Ca$_{2}$Cd·5H$_{2}$O (Cmcm, No. 63) by ML-r2SCAN and r2SCAN+rVV10 → ε(0) 7.7
Ba$_{3}$Be$_{7}$Zn$_{2}$Si$_{3}$As$_{12}$ (Pna2$_{1}$, No. 33) by ML-DFT-r2SCAN → ε(0) 15.6
ordered Mg$_{0.75}$Zn$_{0.25}$GeAs$_{0.5}$P$_{1.5}$ (C2, No. 5) by ML-r2SCAN and r2SCAN+rVV10 → ε(0) 11.4
Rb$_{4}$Re$_{2}$O$_{9}$ (Fdd2, No. 43) by ML-DFT-r2SCAN → ε(0) 6.45
Cs$_{2}$Rb$_{12}$Zr$_{9}$S$_{2}$O$_{24}$ (R-3m, No. 166) by ML-DFT-r2SCAN → ε(0) 14.4
Ca7Cu3F20 (P42/mnm) by ML-r2SCAN and HSE06 → ε(0) 7.1
BiSb$_{3}$Te$_{6}$ (P2$_{1}$/m, No. 11) by ML-r2SCAN and r2SCAN+rVV10 → ε(0) 72
LiY$_{2}$AgS$_{4}$ (P2/m, No. 10) by ML-r2SCAN and PBEsol+U → ε(0) 22.8